Within ML-r2SCAN, a neutral missing Bi atom (VBi) in Bi2FeO6 [C2/c] (Bi-rich) is found to have a defect formation enthalpy ΔHf of 5.70 eV.
Within ML-r²SCAN+rVV10, a neutral missing S atom (VS) in Ga2AlS4 [R-3] (S-rich) is found to have a defect formation enthalpy ΔHf of 2.40 eV.